KCl(001) with an Au(111) overlayer was studied in ML-r²SCAN+rVV10 (remark: this method failed a lab check), where its work of interfacial separation per unit area equals 0.39 J/m².
a-Hf-Ta-Sc-Ti-O (cation ratio Hf:Ta:Sc:Ti = 47:38:9:6) was studied in ML-DFT-r2SCAN (remark: a learned potential made the glass), where its static relative permittivity εr equals 19.2.
Pt and Nb on each other's sites in Nb7Pt (R-3m) (charge: 0) was studied in ML-DFT-r2SCAN, where its antisite pair formation energy (nearby sites) equals 0.71 eV.
a-Si-Y-Mg-O (cation ratio Si:Y:Mg = 40:35:25) was studied in ML-DFT-HSE06 (remark: a learned potential made the glass), where its estimated Eg (with band tails) equals 5.53 eV.
Within ML-DFT-r2SCAN, the Cd3Sn–amorphous ZrO2 interface (remark: a learned potential made the glass; this method failed a lab check) is found to have a gate electrode EWF of 4.02 eV.
Within an ML model of a dielectric-dependent hybrid + SOC, Ca0.5Pb0.5HfO3/SrZr0.75Hf0.25O3 on KTaO3(001) (remark: this method failed a lab check) is found to have a conduction band offset ΔEc (positive if lower in Ca0.5Pb0.5HfO3) of 0.10 eV.
Cr as a dilute alloying solute in bcc columbium was studied in ML-DFT-r2SCAN, where its solution energy relative to the elemental solute equals 0.41 eV.
Within ML-DFT-r2SCAN, Li4Y3PuSe4S4 (R-3m, rhombohedral) is found to have an estimated E_gap of 0.79 eV.